Machine-learning estimates, not calculations

Re(0001) deposited on orthorhombic perovskite-type LaInO3(010)
functional: ML-estimated r²SCAN+rVV10
remark: this method failed a lab check: a work of adhesion's change between two substrates
work of separation: 2.5 J/m2